Machine-learning estimates, not calculations

* θ-Al2O3, Sn_Al–Mn_i pair: ML-hybrid DFT (HSE06) pairing energy for Sn_Al[1+] + Mn_i[1+] → (Sn_Al–Mn_i)[2+] (positive = bound) -0.42 eV
* wurtzite GaN (space group P63mc, hexagonal), Cl_N–F_N pair: estimated hybrid DFT (HSE06) pairing energy for Fermi energy at the valence band edge (positive = bound) -1.49 eV
* 2H-WSe2 (space group P63/mmc), In on W's site next to interstitial Cl: ML-hybrid DFT (HSE06) pairing energy for In_W[1-] + Cl_i[1+] → (In_W–Cl_i)[0] (positive = bound) 0.83 eV
* monoclinic Ga2O3, Ag_Ga–Li_Ga pair: ML-estimated hybrid DFT (HSE06) pairing energy for Ag_Ga[0] + Li_Ga[0] → (Ag_Ga–Li_Ga)[0] (positive = bound) 1.35 eV
* diamond cubic Si, V_Si–N_i pair: ML-hybrid DFT (HSE06) pairing energy for V_Si[0] + N_i[1+] → (V_Si–N_i)[1+] (positive = bound) 2.62 eV
* MgO (space group Fm-3m, cubic), V_Mg–V_O pair: estimated hybrid DFT (HSE06) pairing energy for V_Mg[1-] + V_O[2+] → (V_Mg–V_O)[1+] (positive = bound) 1.86 eV
* TiN (space group Fm-3m, cubic), Ti-vacancy-assisted migration of Ti-site C, rock-salt: ML-predicted DFT (r2SCAN) migration barrier 3.45 eV
* rutile TiO2 (space group P42/mnm, tetragonal), Se_O–V_Ti pair: ML-hybrid DFT (HSE06) pairing energy for Fermi energy at mid-gap (positive = bound) -0.51 eV
* zinc blende SiC, pair made of Si-site In and vanadium at an interstitial site: ML-predicted hybrid DFT (HSE06) (remark: shallow levels aren't counted) charge-state transition level (2+/1+) referenced to the VBM 0.99 eV
* wurtzite AlN, K_i–Na_i pair: surrogate hybrid DFT (HSE06) pairing energy for K_i[1+] + Na_i[1+] → (K_i–Na_i)[2+] (positive = bound) -0.32 eV
* ZnO (space group P63mc, hexagonal), Zn-vacancy-assisted migration of Zn-site P, wurtzite, charge state -1: ML-estimated DFT (r2SCAN) migration barrier 2.41 eV
* hexagonal La2O3, Cl_O–Zr_La pair: ML-predicted hybrid DFT (HSE06) pairing energy for Cl_O[1-] + Zr_La[1-] → (Cl_O–Zr_La)[2-] (positive = bound) 0.75 eV